This document contains no calculations or measurements, only machine-learned estimates of what each named method would give. Some random noise has been added.

With estimated HSE06, the defect-defect binding energy for the first-neighbour pair formed by the Mn_i defect and As at a site normally held by Mg in MgO (remark: all defects neutral) is about 4.3 eV.
The estimated HSE06 prediction for the neutral-pair binding energy (positive when the pair is more stable than its separate neutral parts) of a complex of the F_P substitutional defect and Hf substituting for Ga at nearest-neighbour separation in zinc-blende GaP is about 1.31 eV.
[estimated r2SCAN] The interface segregation energy (lowest-energy interface site minus semiconductor bulk site) for one Zn atom in an interstitial position at the interface between CoSi and Si(111) (remark: an idealized interface) is -1.5 eV.
Estimated HSE06 | the B interstitial bound to a vacancy whose nearest neighbours include three In in Ge (remark: all defects neutral) | incremental interstitial binding energy | 3.3 eV
This section concerns the Nb(110)/SnO2(100) (rutile structure) boundary decorated with 2.2 S atoms per square nanometre (remark: not checked against measurements), whose work of adhesion (energy per area to part the interface into relaxed surfaces, leaving the impurity where the energy is lower) in estimated r2SCAN is 3.1 J/m2.
Here the solute segregation energy (energy with the dopant at its preferred interface site less that with it in the semiconductor) for Bi on a host lattice site at an interface site in the NiGe (MnP type)/SiGe(001) stack (remark: an idealized interface) is given by estimated r2SCAN as -1.4 eV.
According to estimated HSE06, the binding energy (drop in energy from two distant neutral defects to one neutral pair) for the first-neighbour pair formed by the Ru interstitial and an extra Zr atom between lattice sites in Ge equals about 2.03 eV.
The estimated r2SCAN result for the work of adhesion (energy per area to part the interface into relaxed surfaces, leaving the impurity where the energy is lower) of Cu(001) on Ta3N5(110) (pseudobrookite structure) with a sheet density of 9.8e14 S atoms per cm² trapped beneath the film (remark: not checked against measurements) is about 0.30 J/m2.
Applied to the interface between Au(111) and rock salt-type TiN(110) containing 4.6 atoms of H per square nanometre (remark: this method has passed no lab check, and failed one on pairs that react), estimated r2SCAN+rVV10 gives the work of separation (relaxed, with the impurity staying on whichever surface gives the lower energy) as about 2.0 J/m².
Question: For Pd(111) on rutile-type RuO2(100) with 2.9 atoms of O per square nanometre where the two meet (remark: not checked against measurements), what is the relaxed separation work in estimated r2SCAN? Answer: 1.3 J/m².
If estimated HSE06 is used for Zr at an interstitial site paired with the H_i defect at nearest-neighbour distance in Si (Fd-3m), the resulting complex binding energy (sum of the two neutral formation energies minus that of the neutral pair) is 1.76 eV.
The entry for Bi substituting for Se with the Pt-on-W substitution as its nearest neighbour in monolayer WSe2 records the estimated HSE06 association energy (energy released on pairing, with all species neutral) as 1.1 eV.
Estimated HSE06 pair dissociation energy (energy needed to split the neutral pair into isolated neutral defects) for the nearest-neighbour pair of one Cu atom in an interstitial position and interstitial Pd in Si (Fd-3m): 0.5 eV.
[estimated r2SCAN] The bulk-to-interface transfer energy (dopant energy at the best interface site minus that in the semiconductor) for the S_Si substitutional defect at the interface of Pb on Si(110) (remark: an idealized interface) is -2.8 eV.
For a single F interstitial at the Re/Si(110) interface (remark: an idealized interface), estimated r2SCAN gives the solute segregation energy (energy with the dopant at its preferred interface site less that with it in the semiconductor) as -1.7 eV.
Here the neutral-state binding energy for the Au_Al substitutional defect with one H atom in an interstitial position as its nearest neighbour in AlN is given by estimated HSE06 as 4.72 eV.
